Predictions of a model fitted to DFT (not first-principles results):

With ML-r2SCAN+rVV10, we obtain for InSiTe (space group R3m, rhombohedral) a ΔEf of -0.17 eV per atom.
With ML-r2SCAN, we obtain for the (001) surface of FePdPt4 (space group P4/mmm) an E_surf of 1.78 J/m2.
With ML-r2SCAN+rVV10, we obtain for Mg₃BiSb (space group P1̄, triclinic) an effective mass of a hole (m*h) of 0.45 mₑ.
With ML-r2SCAN, we obtain for Na₂MgSiO₄ (space group Pc, monoclinic) (T = 300 K) a monoisotopic lattice thermal conductivity of 6.6 W/m-K.
With ML-r2SCAN, we obtain for BiTa₃(PO₄)₆ (space group R3, rhombohedral) an electron band mass of 6.2 mₑ.
Calculations on amorphous Sb41Se59 with ML-r2SCAN (remark: a learned potential made the glass) yield an εs of 28.4.
With ML-HSE06 with spin–orbit coupling, we obtain for In0.5Ga0.5As/In0.9375Ga0.0625As0.3125P0.6875 on GaAs(110) (remark: this method failed a lab check) a VBM of In₀.₅Ga₀.₅As relative to In₀.₉₃₇₅Ga₀.₀₆₂₅As₀.₃₁₂₅P₀.₆₈₇₅ of 0.23 eV.
Calculations on Sc₃B₂ (space group Fddd, orthorhombic) with ML-r2SCAN yield an estimated bandgap of 0.00 eV.
Calculations on the (100) surface of K2Ba2HfTe4S (space group P21/m) with ML-r2SCAN+rVV10 yield an E_surf of 0.34 J/m2.
Calculations on the (0001) surface plane of Ba₂BiN₂ (space group R3̄m, rhombohedral) with ML-r2SCAN yield a vacuum work function of 2.73 eV.
With ML-r2SCAN, we obtain for the (110) surface plane of antiperovskite Fe₃GaC an E_surf of 1.98 J/m2.
With an ML model of a learned potential, we obtain for a-Se–S (36 at.% Se and 64 at.% S) a mass density (ρ) of 2.75 g/cc.
Calculations on the Ni₃C(011̄2)/AlInN₂(010) [wurtzite (10-10)] interface with ML-r2SCAN+rVV10 with HSE06 band edges (remark: this method failed a lab check) yield an Ec − EF at the interface of 0.74 eV.
Calculations on a VIr₃ contact on CdSe(0001̄) with ML-r2SCAN yield an interfacial energy σ of 1.43 J/m2.
With ML-r2SCAN+rVV10, we obtain for Pd₅Te₂ (space group C2/m, monoclinic) a ΔEf of -0.26 eV per atom.
Calculations on the (0001) surface plane of Zr₅Pt₃ (space group P6₃/mcm, hexagonal) with ML-PBEsol yield a vacuum work function of 3.58 eV.